ML estimates for possibly hypothetical materials (not simulated directly):

When La2PdZn3 (Cm) is calculated with ML-DFT (r2SCAN), the L* value is 81.8. When La8Ge2SbAs6PS2 (P-4m2) is calculated with ML-r2SCAN+rVV10, the L* value is 63.2. We ran ML-DFT (r2SCAN) on Sc3Mg3Rh2Cu (P-62m) and found that its L* value is 81.0. We ran ML-DFT (r2SCAN) on Ra3Mg2Zn6BiPd12 (Cm) and found that its L* value is 78.5. We ran ML-DFT (r2SCAN) on Zr5Li (Cmmm) and found that its L* value is 80.8. We ran ML-r2SCAN+rVV10 on Ca6AuSb2 (Pm) and found that its L* value is 64.0. We ran ML-DFT (r2SCAN) on Mg3Pd3AgPt2 (P-62m) and found that its L* value is 80.1. We ran ML-DFT (r2SCAN) on Zr8Ga12Ir3Pd9Rh14 (P4mm) and found that its L* value is 76.8. When Eu2Ga2Si3 (C2/m) is calculated with ML-DFT (r2SCAN), the L* value is 74.3. When MgMo2Al (F-43m) is calculated with ML-DFT (r2SCAN), the L* value is 79.1. We ran ML-DFT (r2SCAN) on SrY5Se6 (C2/m) and found that its L* value is 72.8. When Sc2Ga3Al (Cmmm) is calculated with ML-DFT (r2SCAN), the L* value is 81.1. When ScWN2 (R-3m) is calculated with ML-DFT (r2SCAN), the L* value is 82.9. We ran ML-DFT (r2SCAN) on ScWO (I4/mmm) and found that its L* value is 73.6. When In2FeCo3 (Pmmn) is calculated with ML-DFT (r2SCAN), the L* value is 78.5. When Ti4Bi2SbN2 (P21) is calculated with ML-r2SCAN+rVV10, the L* value is 76.6. When La2Co7 (R-3m) is calculated with ML-DFT (r2SCAN), the L* value is 80.5. We ran ML-DFT (r2SCAN) on La8PdIn2 (Immm) and found that its L* value is 83.6. We ran ML-DFT (r2SCAN) on LaNi3PdGa (P2/m) and found that its L* value is 81.6. We ran ML-DFT (r2SCAN) on LaYAu4In2 (R-3m) and found that its L* value is 83.7. We ran ML-r2SCAN+rVV10 on La4P3Se (Pmmm) and found that its L* value is 62.1. When CaAu5 (P6/mmm) is calculated with ML-DFT (r2SCAN), the L* value is 80.7. When Sc6MgCo5 (Cmmm) is calculated with ML-DFT (r2SCAN), the L* value is 73.8. We ran ML-r2SCAN+rVV10 on AsZr2Te4 (P2/m) and found that its L* value is 71.2. We ran ML-DFT (r2SCAN) on Mg2TaVW2C5 (Amm2) and found that its L* value is 73.4. We ran ML-DFT (r2SCAN) on Al3Sb8As8Pt3Rh2 (P-3) and found that its L* value is 77.6. When Zr2IrAg (Fm-3m) is calculated with ML-DFT (r2SCAN), the L* value is 71.5. When HfNb2Pt (Ama2) is calculated with ML-DFT (r2SCAN), the L* value is 84.6. We ran ML-DFT (r2SCAN) on CaSc3Cu4 (P4/mmm) and found that its L* value is 69.5. We ran ML-DFT (r2SCAN) on Ni5B2 (C2/c) and found that its L* value is 79.6. We ran ML-DFT (r2SCAN) on GaIr2Zn (P4/mmm) and found that its L* value is 72.3. We ran ML-DFT (r2SCAN) on HfTa2Si2 (P4/mbm) and found that its L* value is 77.3.